Q: What does ML-HSE06 hybrid DFT give for S on Sc's site in BiScS3 in R3m (remark: further charges may be stable)?
A: The (0/+1) donor level above the valence band is 0.62 eV.

Task: estimate the ML-r2SCAN meta-GGA result for a (103)-oriented VCo3Si4 surface in P4/mmm.
Answer: surface energy per unit area 1.88 J m-2

Q: What does ML-r2SCAN meta-GGA give for amorphous Mg52O25Al23 oxide (remark: a learned potential made the glass)?
A: The estimated electronic gap counting tail states is 3.75 eV.

Task: estimate the ML-r2SCAN+rVV10 result for Na(110) on Nb-ended NbB2(0001) (aluminium diboride structure) (remark: this method failed a lab check).
Answer: separation work 1.45 J m-2

Q: What does ML-r2SCAN+rVV10, averaged at 300 K give for LaAlNi6Sn2O13 in P-1?
A: The average effective mass of holes is 3.8 m_0.

Q: What does ML-HSE06+SOC give for an InP0.3125As0.6875/GaSb0.625As0.375 heterostructure (substrate: InAs0.6875P0.3125(001)) (remark: this method failed a lab check)?
A: The conduction band offset Ec(GaAs0.375Sb0.625) − Ec(InAs0.6875P0.3125) is 0.41 eV.

Q: What does an ML model of a dielectric-dependent hybrid+SOC give for a β-Ga1.25Al0.75O3/β-Al0.5In0.25Ga1.25O3 heterostructure (substrate: β-Al0.25Ga1.75O3(001)) (remark: this method failed a lab check)?
A: The valence band offset Ev(β-Al0.75Ga1.25O3) − Ev(β-Al0.5In0.25Ga1.25O3) is -0.12 eV.

Task: estimate the ML-r2SCAN with HSE06 band edges result for Mo2N on InGaP2(110) (remark: this method failed a lab check).
Answer: electron injection barrier 0.79 eV

Task: estimate the ML-r2SCAN+rVV10 result for HgC2NH2I2 in P-1.
Answer: hole eff. mass 1.79 m_0

Q: What does ML-r2SCAN meta-GGA give for Ti2CrTc3SnIr7 in Cm?
A: The formation energy is -0.46 eV per atom.

Task: estimate the ML model of a dielectric-dependent hybrid+SOC result for a lead hafnate/LaIn0.5Ga0.5O3 heterostructure (substrate: PrScO3(001)) (remark: this method failed a lab check).
Answer: valence band offset Ev(PbHfO3) − Ev(LaGa0.5In0.5O3) 0.90 eV

Task: estimate the ML-r2SCAN+rVV10 with HSE06 band edges result for cobalt(0001) deposited on Pb-terminated lead titanate (100).
Answer: electron injection barrier 1.08 eV